Machine-learning estimates, not calculations

Task: estimate the ML-predicted r2SCAN+rVV10 result for Fm-3m Ag(111) on Fd-3m NdMg2(110).
Answer: ideal work of separation 1.9 J/m2

Task: estimate the ML-predicted r2SCAN+rVV10 result for Pm-3m HoMg(100) on R-3c Ni3C(10-14).
Answer: ideal work of separation 4.03 J/m2

Task: estimate the ML-predicted r2SCAN+rVV10 result for the PtTe$_2$(0001)/Ba$_2$OTe(001) interface (remark: this method failed a lab check: work of separation).
Answer: ideal work of separation 0.41 J/m2

Q: What does ML-predicted r2SCAN+rVV10 give for the Au(111)/NiTiO$_3$(0001) interface (remark: this method failed a lab check: work of separation)?
A: The ideal work of separation is 1.17 J/m2.

Task: estimate the ML-predicted r2SCAN+rVV10 result for a film of Ru(0001) on N-ended Ta$_2$N(11$\bar{2}$1) (remark: this method has passed no lab check, and failed one on pairs that react).
Answer: ideal work of separation 3.67 J/m2

Task: estimate the ML-predicted r2SCAN+rVV10 result for the CaI$_2$(0001)/SiC(110) [F$\bar{4}$3m] interface.
Answer: ideal work of separation 0.23 J/m2

Q: What does ML-predicted r2SCAN+rVV10 give for the RuAl(100)/Ti$_4$O$_5$(001) interface?
A: The ideal work of separation is 4.09 J/m2.

Task: estimate the ML-predicted r2SCAN+rVV10 result for the Ni$_3$N(11$\bar{2}$1)/Ag$_3$Sn(021) interface.
Answer: ideal work of separation 2.43 J/m2